AlCoRu₆C₂ (P1̄) was studied in ML-r²SCAN, where its formation energy equals 0.00 eV per atom.

Within ML-r2SCAN+rVV10, Rb₃AuSe₃ (C2/m) is found to have a formation energy of -1.01 eV per atom.